# Properties predicted by machine learning for materials that may not exist (not first-principles results)

ML-r²SCAN run on ZrMnSi [Pnma, orthorhombic] finished: vibrational free energy (100 K) = 41.5 meV/atom
ML-r²SCAN+U run on Cr2MoSiO6 [P1, triclinic] finished: vibrational free energy (100 K) = 77.7 meV/atom
ML-r²SCAN+rVV10 run on C4H3BrClN3 [P21/c, monoclinic] finished: vibrational free energy (100 K) = 166.3 meV/atom
ML-r²SCAN+U run on CsSnBrF2 [Cm] finished: vibrational free energy (100 K) = 16.8 meV/atom
ML-r²SCAN run on CdGeAsP [Cc, monoclinic] finished: vibrational free energy (100 K) = 30.0 meV/atom
ML-r²SCAN run on ZrAl2Ge2 [P-3m1] finished: vibrational free energy (100 K) = 32.9 meV/atom
ML-r²SCAN run on lutetium oxyfluoride [P4/nmm, tetragonal] finished: vibrational free energy (100 K) = 51.6 meV/atom
ML-r²SCAN run on Sr2GeO3F2 [P4/nmm] finished: vibrational free energy (100 K) = 52.4 meV/atom
ML-r²SCAN+rVV10 run on Ba2ScFeS5 [Pnma, orthorhombic] finished: vibrational free energy (100 K) = 30.4 meV/atom
ML-r²SCAN+U run on SrMn2TeO6 [R3, rhombohedral] finished: vibrational free energy (100 K) = 59.1 meV/atom
ML-r²SCAN+rVV10 run on NaAl5Se8 [R-3m] finished: vibrational free energy (100 K) = 31.1 meV/atom
ML-r²SCAN run on calcium lanthanum sulfide [Fd-3m, cubic] finished: vibrational free energy (100 K) = 26.9 meV/atom